Machine-learning estimates, not calculations

crystal & symmetry & case & method & remark & result \\
\hline
beta-silicon nitride & - & In_{Si}–Al_{Si} complex & ML-predicted hybrid DFT (HSE06) & shallow levels aren't counted & charge-state transition level (2−/−) referenced to the VBM 1.53 eV \\
low quartz (silica) & - & P_{O}–B_{Si} complex & ML-predicted hybrid DFT (HSE06) & - & pairing energy (B_{Si}^- + P_{O}^- → (B_{Si}-P_{O})^2-, energy cost of separating the pair) -0.76 eV \\
antiferrodistortive strontium titanate & - & Zn_{Sr}–La_{Sr} complex & estimated hybrid DFT (HSE06) & shallow levels aren't counted & charge-state transition level (+/2+) referenced to the VBM 0.36 eV \\
α-alumina & #167 & N_{O}–Ag_{Al} complex & ML-hybrid DFT (HSE06) & - & pairing energy (Ag_{Al}^- + N_{O}^0 → (Ag_{Al}-N_{O})^-, energy cost of separating the pair) 0.99 eV \\
zinc oxide (ZnO) & #186 & diffusion of interstitial Ti, wurtzite, net charge +4 & ML-hybrid DFT (HSE06) & - & migration barrier 1.46 eV \\
bixbyite In2O3 & Ia-3 & S on O's site next to interstitial Na & ML-estimated hybrid DFT (HSE06) & - & pairing energy (Fermi level at the host's own trapped hole's level, energy cost of separating the pair) -1.66 eV \\
2H-molybdenum disulfide & - & V_{Mo}–Mg_{Mo} complex & surrogate hybrid DFT (HSE06) & - & pairing energy (Mg_{Mo}^- + V_{Mo}^- → (Mg_{Mo}-V_{Mo})^2-, energy cost of separating the pair) 1.46 eV \\
cobalt (Co) & #194 & V_{Co}-mediated As_{Co} diffusion, hcp & ML-DFT (r2SCAN) & - & migration barrier 0.8 eV \\
zinc-blende GaAs & F-43m & N on As's site next to Nb on Ga's site & ML-predicted hybrid DFT (HSE06) & shallow levels aren't counted & charge-state transition level (+/2+) referenced to the VBM 0.13 eV \\
IGZO (InGaZnO4) & #10 & Si_{Ga}–Sc_{Ga} complex, chemically ordered alloy & ML-estimated hybrid DFT (HSE06) & - & pairing energy (E_F at the CBM, energy cost of separating the pair) 0.13 eV \\
zinc blende ZnSe & - & N_{Se}–Hf_{Zn} complex & ML-hybrid DFT (HSE06) & shallow levels aren't counted & charge-state transition level (0/+) referenced to the VBM 2.38 eV \\
wurtzite aluminum nitride & #186 & V_{Al}–As_{N} complex & estimated hybrid DFT (HSE06) & - & pairing energy (neutral defects, energy cost of separating the pair) 4.35 eV \\
alpha-gallium nitride & - & F_{i}–Te_{N} complex & ML-hybrid DFT (HSE06) & - & pairing energy (Te_{N}^2+ + F_{i}^+ → (Te_{N}-F_{i})^3+, energy cost of separating the pair) 0.94 eV \\
rutile (titanium dioxide) & - & Mn_{Ti}–Ga_{Ti} complex & surrogate hybrid DFT (HSE06) & - & pairing energy (Ga_{Ti}^- + Mn_{Ti}^- → (Ga_{Ti}-Mn_{Ti})^2-, energy cost of separating the pair) -0.03 eV \\
o-hafnium oxide & #29 & F_{i}–Cr_{i} complex & ML-estimated hybrid DFT (HSE06) & - & pairing energy (Cr_{i}^2- + F_{i}^- → (Cr_{i}-F_{i})^3-, energy cost of separating the pair) 0.18 eV \\
germanium (Ge) & #227 & diffusion of interstitial Ta, diamond-cubic, singly positive & ML-estimated DFT (r2SCAN) & - & migration barrier 1.57 eV \\
hexagonal La2O3 & P-3m1 & As on La's site next to Te on O's site & estimated hybrid DFT (HSE06) & - & pairing energy (As_{La}^2- + Te_{O}^0 → (As_{La}-Te_{O})^2-, energy cost of separating the pair) 1.7 eV \\
TiC & Fm-3m & Sb migration by the vacancy mechanism, rock-salt, on C's site, paired with a vacancy of C & ML-predicted DFT (r2SCAN) & - & migration barrier 4.92 eV \\
cubic ceria & - & V_{O}–La_{Ce} complex & ML-estimated hybrid DFT (HSE06) & - & pairing energy (La_{Ce}^- + V_{O}^+ → (La_{Ce}-V_{O})^0, energy cost of separating the pair) 0.48 eV \\
HfZrO4 & Pc & Ta on Hf's site next to Ta on Zr's site, an ordered alloy & estimated hybrid DFT (HSE06) & - & pairing energy (Ta_{Hf}^3- + Ta_{Zr}^- → (Ta_{Hf}-Ta_{Zr})^4-, energy cost of separating the pair) 0.32 eV \\
4H-SiC & P63mc & Sn on Si's site next to interstitial C & surrogate hybrid DFT (HSE06) & shallow levels aren't counted & charge-state transition level (0/+) referenced to the VBM 1.65 eV \\
lanthanum aluminate (LaAlO3) & #167 & diffusion of interstitial Ga, rhombohedral, singly positive & estimated hybrid DFT (HSE06) & - & migration barrier 1.17 eV \\
cuprous oxide (Cu2O) & #224 & diffusion of interstitial Mo, cuprite, triply positive & estimated hybrid DFT (HSE06) & - & migration barrier 1.32 eV \\
beta-gallium oxide & - & Na_{i}–Al_{Ga} complex & surrogate hybrid DFT (HSE06) & - & pairing energy (Al_{Ga}^0 + Na_{i}^+ → (Al_{Ga}-Na_{i})^+, energy cost of separating the pair) 0.03 eV \\